Machine-learning estimates for materials that may not exist.

## Ge₃La₂Pd₄Zn (P4̄m2)
ML-r2SCAN results
predicted energy gap: 0.00 eV